Surrogate-model predictions

The P-Mn pair (P_Ge–Mn_i) in diamond-cubic Ge was studied in ML-HSE06 hybrid DFT (remark: shallow levels aren't counted), where its transition level above valence band (+2/+1) equals 0.29 eV.
Interstitial Pd diffusion in Ga2O3 in C2/m (β-phase, q = +3) was studied in ML-predicted r2SCAN meta-GGA, where its migration barrier equals 0.97 eV.
The Ba-C pair (Ba_Al–C_N) in w-AlN was studied in surrogate HSE06 hybrid DFT, where its binding energy (positive if they attract) (between neutral defects) equals 1.48 eV.
The Al-Se pair (Al_In–Se_P) in zinc blende InP in F-43m was studied in estimated HSE06 hybrid DFT, where its binding energy (positive if they attract) (Al_In(0) + Se_P(+1) → Al_In–Se_P(+1)) equals -0.05 eV.